Estimated by a model fitted to DFT

Within ML-predicted hybrid DFT (HSE06), the complex formed by an interstitial K atom and P at the C position in 4H-CSi (remark: shallow levels aren't counted) is found to have a (0/+2) thermodynamic transition level above the valence band edge of 2.97 eV. Within surrogate hybrid DFT (HSE06), the complex formed by Sn at the Hf position and an O-on-Hf antisite in monoclinic HfO₂ [P2₁/c] (remark: shallow levels aren't counted) is found to have a (-4/-3) thermodynamic transition level above the valence band edge of 4.36 eV.